Machine-learning estimates for materials that may not exist

ML-r2SCAN predicts that the (100) surface of PbSnO4 [P2/c] (from the bulk band edges) has an ionisation energy of 7.86 eV.